Machine-learning estimates, not calculations

{"compound": "α-quartz SiO2", "system": "Fe on Si's site next to interstitial C", "method": "surrogate HSE06", "remark": "shallow levels aren't counted", "-2/-3 transition level relative to the CBM (downward) [eV]": 1.12}